{"formula": "Ag3AuSr", "sg": "I4mm", "xc": "ML-DFT-r2SCAN", "estimated band gap [eV]": 0.00}
{"formula": "Fe3Y4Zn", "sg": "P4/mmm", "xc": "ML-DFT-r2SCAN", "bulk modulus [GPa]": 63}
{"formula": "Cd3Cl10In6SnTe2", "sg": "Pc", "xc": "ML-r2SCAN+rVV10", "hole mass [m_e]": 0.70}
{"formula": "Y4C3Br4", "sg": "P2/m", "case": "(101) surface", "xc": "ML-r2SCAN+rVV10", "work function [eV]": 3.64}
{"formula": "PdS", "sg": "P42/m", "case": "Co_Pd", "xc": "ML-DFT-HSE06", "remark": "further charges may be stable", "transition level above valence band (+1/0) [eV]": 0.43}
{"formula": "Cu16Gd15LaO48", "sg": "R32", "xc": "ML-r2SCAN+U", "hole mass [m_e]": 2.33}
{"formula": "Ni4Rh7In6", "sg": "Im-3m", "xc": "ML-DFT-r2SCAN", "plasma frequency [eV]": 3.29}
{"formula": "amorphous Co–Hf–B (64 at.% Co, 19 at.% Hf and 17 at.% B)", "xc": "ML-DFT-r2SCAN", "remark": "a learned potential made the glass", "formation energy [eV/atom]": -0.13}
{"formula": "NaAu4S4", "sg": "P-3m1", "xc": "ML-DFT-r2SCAN", "bulk modulus [GPa]": 31.4}
{"formula": "Au12Zn3Al", "sg": "P4/mmm", "xc": "ML-DFT-r2SCAN", "energy of formation [eV per atom]": -0.14}
{"formula": "1L WSSe (S side down) on an In (001) electrode", "xc": "ML-r2SCAN+rVV10", "unrelaxed work of separation [J/m²]": 0.39}
{"formula": "AsGaMgTe", "sg": "Pca21", "xc": "ML-r2SCAN+rVV10", "bulk modulus [GPa]": 51.3}